Approximate values from a learned model for possibly hypothetical materials

With ML-r2SCAN+rVV10, we obtain for NaLiUS$_3$ (I-42d) a modulus of elasticity in shear of 24.1 GPa. Calculations on PdSiAs$_2$O$_6$ (P-1) with ML-r2SCAN+U yield a modulus of elasticity in shear of 16.3 GPa.